Properties predicted by machine learning for materials that may not exist (not first-principles results).

- InGeSe3 (P-31m, #162): ML-r2SCAN+rVV10 shifted to the HSE06 gap refractive index at long wavelengths 2.91
- In5KSe8 (P-42m, #111): ML-r2SCAN+rVV10 shifted to the HSE06 gap refractive index at long wavelengths 2.54
- GdLa3O6 (R-3, #148): ML-r2SCAN shifted to the HSE06 gap refractive index at long wavelengths 1.93
- VMg2K3F9 (P-3m1, #164): ML-r2SCAN+U shifted to the HSE06 gap refractive index at long wavelengths 1.443
- RaSrC2O6 (Pccn, #56): ML-r2SCAN shifted to the HSE06 gap refractive index at long wavelengths 1.66
- VK2Se2S (P-1, #2): ML-r2SCAN+rVV10 shifted to the HSE06 gap refractive index at long wavelengths 2.21
- C8H7GeO4W (P-1): ML-r2SCAN+rVV10 shifted to the HSE06 gap refractive index at long wavelengths 1.95
- Cd4CoPS8 (Pmm2): ML-r2SCAN+rVV10 shifted to the HSE06 gap refractive index at long wavelengths 2.51
- C9H12N2O7Se (Pmn21, #31): ML-r2SCAN+rVV10 shifted to the HSE06 gap refractive index at long wavelengths 1.74
- InNaTeSe (Cc, #9): ML-r2SCAN+rVV10 shifted to the HSE06 gap refractive index at long wavelengths 2.40
- K5ClF4 (C2/m): ML-r2SCAN+rVV10 shifted to the HSE06 gap refractive index at long wavelengths 1.435
- KPtPaTe3 (Cmcm): ML-r2SCAN+rVV10 shifted to the HSE06 gap refractive index at long wavelengths 3.29
- samarium orthoferrite (Pnma, #62): ML-r2SCAN shifted to the HSE06 gap refractive index at long wavelengths 2.21
- SnGa2MgAs4 (I-42m, #121): ML-r2SCAN+rVV10 shifted to the HSE06 gap refractive index at long wavelengths 3.23
- Rb2ICl (R-3m): ML-r2SCAN+rVV10 shifted to the HSE06 gap refractive index at long wavelengths 1.63
- Sr2FeRuO6 (Fm-3m): ML-r2SCAN+U shifted to the HSE06 gap refractive index at long wavelengths 2.48
- LaCaRbBr6 (P-31c, #163): ML-r2SCAN+rVV10 shifted to the HSE06 gap refractive index at long wavelengths 1.68
- V2Mg2RaO8 (P-3, #147): ML-r2SCAN shifted to the HSE06 gap refractive index at long wavelengths 1.77
- ZrBi3Rb3S8 (R-3m, #166): ML-r2SCAN+rVV10 shifted to the HSE06 gap refractive index at long wavelengths 2.64
- Sr6Ce3AlO10F4 (P31m): ML-r2SCAN+U shifted to the HSE06 gap refractive index at long wavelengths 1.77
- HfNi3Y4O14 (Cmme, #67): ML-r2SCAN+U shifted to the HSE06 gap refractive index at long wavelengths 2.71
- CuAu2F8 (P-1): ML-r2SCAN+rVV10 shifted to the HSE06 gap refractive index at long wavelengths 1.75
- Zn4LiAs2P (P4/mmm, #123): ML-r2SCAN shifted to the HSE06 gap refractive index at long wavelengths 3.41
- Bi2ScYCl12 (Pmc21, #26): ML-r2SCAN+rVV10 shifted to the HSE06 gap refractive index at long wavelengths 1.96
- Sr5LiPa2RhO11 (C2/c): ML-r2SCAN shifted to the HSE06 gap refractive index at long wavelengths 2.04
- CrMgKF6 (P-31c, #163): ML-r2SCAN+U shifted to the HSE06 gap refractive index at long wavelengths 1.403
- TlBeCrSe3 (Cmcm): ML-r2SCAN+rVV10 shifted to the HSE06 gap refractive index at long wavelengths 3.04
- NaBiS2O8 (I-4m2, #119): ML-r2SCAN shifted to the HSE06 gap refractive index at long wavelengths 1.76
- K2BaZn2Cl8 (R-3m): ML-r2SCAN shifted to the HSE06 gap refractive index at long wavelengths 1.67
- YSbW2O8 (P-1, #2): ML-r2SCAN+U shifted to the HSE06 gap refractive index at long wavelengths 2.32
- ScPS4 (P21/c): ML-r2SCAN+rVV10 shifted to the HSE06 gap refractive index at long wavelengths 2.37
- LuLiO2 (I41/amd, #141): ML-r2SCAN shifted to the HSE06 gap refractive index at long wavelengths 1.86